Sn3Ti/amorphous HfO2 stack / ML-r²SCAN (remark: a learned potential made the glass) / unrelaxed W_sep 1.02 J/m²